ML estimates

ML-r²SCAN+rVV10 with HSE06 band edges run on CsRbYUTe4 (P2/m), Mn substituting for U (MnU), growth conditions most conducive to defect formation (remark: further charges may be stable) finished: defect formation energy at mid-gap = 0.51 eV
ML-r²SCAN+rVV10 with HSE06 band edges run on Na2PuS3 (C2/m), S-on-Na antisite defect (SNa), growth conditions most conducive to defect formation (remark: further charges may be stable) finished: defect formation energy at mid-gap = 1.48 eV
an ML model of the study of a defect (r²SCAN, against HSE06's band edges, with one trapped carrier's self-interaction removed) run on Ga2TiO5 (Pnma), Ca substituting for Ga (CaGa) (remark: further charges may be stable) finished: mid-gap defect formation energy in the most favourable chemical-potential limit = 1.84 eV
ML-r²SCAN with HSE06 band edges run on Zn2Ge2AsP3 (C2), N substituting for Ge (NGe), growth conditions most conducive to defect formation (remark: further charges may be stable) finished: defect formation energy at mid-gap = 3.14 eV
ML-r²SCAN+rVV10 with HSE06 band edges run on BaCeSb2 (R-3m), Li substituting for Sb (LiSb), growth conditions most conducive to defect formation (remark: further charges may be stable) finished: defect formation energy at mid-gap = 1.46 eV
ML-r²SCAN with HSE06 band edges run on Cu2HgSiSe3S (Cm), N substituting for S (NS), growth conditions most conducive to defect formation (remark: further charges may be stable) finished: defect formation energy at mid-gap = 2.87 eV
an ML model of the study of a defect (r²SCAN, against HSE06's band edges) run on Ti2ON2 (P1), Nb substituting for Ti (NbTi) (remark: further charges may be stable) finished: mid-gap defect formation energy in the most favourable chemical-potential limit = -0.06 eV
ML-r²SCAN with HSE06 band edges run on lanthanum oxyorthosilicate (La2SiO5) (P-1), O interstitial (O_i), growth conditions most conducive to defect formation (remark: further charges may be stable) finished: defect formation energy at mid-gap = 0.95 eV
ML-r²SCAN with HSE06 band edges run on Zn5OS4 (I-4m2), Zn vacancy, in the growth that favours it most (remark: further charges may be stable) finished: defect formation energy at mid-gap = 2.17 eV
ML-r²SCAN+rVV10 with HSE06 band edges run on BiScS3 (P2_1/m), I substituting for S (IS), growth conditions most conducive to defect formation (remark: further charges may be stable) finished: defect formation energy at mid-gap = 0.79 eV
ML-r²SCAN with HSE06 band edges run on MgGa2O4 (P21/c), Mg vacancy, in the growth that favours it most (remark: further charges may be stable) finished: defect formation energy at mid-gap = 3.59 eV
ML-r²SCAN with HSE06 band edges run on CaZn2As2 (P-3m1), Si substituting for As (SiAs), growth conditions most conducive to defect formation (remark: further charges may be stable) finished: defect formation energy at mid-gap = 0.41 eV